Predictions of a model fitted to DFT

Calculations on In0.75Ga0.25P/Zn0.3125Mg0.6875S0.875Te0.125 on Ge(110) with ML-HSE06+SOC (remark: this method failed a lab check) yield a hole barrier from the first layer into the second of 1.09 eV. With ML-r2SCAN+rVV10, we obtain for Pb2BiIn3S8 (C2/m) a bulk modulus of 61 GPa.